crystal, space group, case, method, remark, result
cubic InAs (110)/rhombohedral CuInO2 (11-20) interface, -, -, ML-r2SCAN+rVV10, this method failed a lab check, work of separation 1.00 J/m²
V3ScO9, "C2/c, monoclinic", (310)-oriented surface, ML-DFT-r2SCAN, -, surface energy 0.63 J/m²
ZrMgCu2O4, "P2/m, monoclinic", Zr-site Nb (Nb_Zr), ML-r2SCAN with HSE06 band edges, further charges may be stable, transition level above valence band (+1/0) 1.75 eV
orthorhombic Pb3O4 (100) contacted by tetragonal Ti5Si4 (001), -, -, ML-r2SCAN+rVV10 with HSE06 band edges, this method failed a lab check, electron barrier -0.02 eV
Pm-3m MgAu(111) on R-3m NaSmS2(0001), -, -, ML-r2SCAN+rVV10 with HSE06 band edges, this method failed a lab check; 4f levels left out, electron barrier 0.63 eV
NiZn/AlN (000-1), -, -, ML-r2SCAN with HSE06 band edges, this method failed a lab check, electron barrier 3.15 eV
Ga2Pt2Mg3, "Cmmm, orthorhombic", -, ML-DFT-r2SCAN, -, energy of formation -0.61 eV per atom
SnAuLa2, "Amm2, orthorhombic", -, ML-DFT-r2SCAN, -, energy of formation -0.90 eV per atom
K3PuO4(OH)2, Fdd2, -, ML-DFT-r2SCAN, -, mean electron mass 26.3 electron masses
Pd2HfSb, Fm-3m, "Sb and Pd on each other's sites, charge: 0", ML-DFT-r2SCAN, -, energy to exchange two nearby atoms 1.81 eV
RbSbIF3, P-1, "F vacancy, in the growth that favours it most", ML-r2SCAN with HSE06 band edges, further charges may be stable, formation energy with Fermi level in mid gap 1.11 eV
Mg (10-10)/1L-MoSSe (Se side down), -, -, ML-r2SCAN+rVV10 with HSE06 band edges, this method failed a lab check, electron barrier 0.55 eV
Cmcm CaTi2O4(001) on P-1 HfZrO4(001) [baddeleyite (001)], -, -, ML-r2SCAN+rVV10 with HSE06 band edges, this method failed a lab check, electron barrier 0.85 eV
Ir2FeMo, Fm-3m, (111) surface, ML-DFT-r2SCAN, -, surface energy 2.69 J/m²
Ca4SiAs4, "P-43n, cubic", -, ML-r2SCAN+rVV10, -, mean lattice thermal conductivity with one isotope of each element at 300 K by the Boltzmann equation in r2SCAN 2.63 W/(m K)
"amorphous SiAlON (31.6 at.% Si, 5.1 at.% Al, 48.1 at.% O and 15.2 at.% N)", -, -, ML-DFT-r2SCAN, a learned potential made the glass, estimated gap with tail states 4.01 eV
Co2MgAl, P4/mmm, -, ML-DFT-r2SCAN, -, bulk modulus 111 GPa
MgSiN2, "Pna21, orthorhombic", N-on-Si antisite defect (N_Si), ML-r2SCAN with HSE06 band edges, further charges may be stable, transition level above valence band (0/-1) 2.87 eV
cubic AlP (111)A on top of rhombohedral IrF3 (0001), -, -, ML-r2SCAN+rVV10 with HSE06 band edges, -, valence offset (film less substrate) 0.48 eV
BaLaCl5, C2/c, -, ML-r2SCAN+rVV10, -, mean electron mass 23.1 electron masses
InGdO2CN2, "P3m1, trigonal", -, ML-DFT-HSE06, -, estimated band gap 4.04 eV
Hf5Si3 on In2AsP(001), -, -, ML-DFT-r2SCAN, -, interface energy 0.00 J/m²
cubic TaC (100)/tetragonal ZnSnP2 (110) interface, -, -, ML-r2SCAN+rVV10, this method failed a lab check, work of separation 1.17 J/m²
"amorphous Te-Ge-La-Sn (29 at.% Ge, 14 at.% La and 7 at.% Sn, balance Te)", -, -, ML-r2SCAN+rVV10, a learned potential made the glass, Young's modulus 29.7 GPa